Estimates, from a fitted model

# ML-estimated formation enthalpy [eV/atom]
cesium ozonide (CsO3) -0.68
RbH2AsO4 -1.54
CsInO2 -1.77
Zr3SiO8 (I-42m) -3.61
Ta2Co7 -0.18
Ti3Fe -0.14
CoAu2 0.09
CuI2 -0.23
Ca0.93Fe0.07O -3.14
NaH2BrS (No. 221) -0.84
HoH1.61O0.39 -1.38
SrSH4O6 -1.75
europium(III) bromide (EuBr3) -2.03
GdFeCl6 -1.77
LaNiF5 -3.46
Yb3As4 -1.16
Yb5Si3 (I4/mcm) -0.70
RbBaCO3F (No. 187) -2.62
O2Fe3 -1.07
Fe2NF (No. 166) -0.94
Ca3Re2Cl14 -1.65
Ta0.95Nb0.05B1.92 -0.67
CaAl3 -0.28
EuO2 -2.91